Estimated by a model fitted to DFT

According to ML-predicted HSE06, the Li interstitial directly beside one F atom in place of a host O atom in monoclinic HfO2 (P21/c) (remark: shallow levels aren't counted) has a 0/-2 level relative to the VBM of 5.61 eV.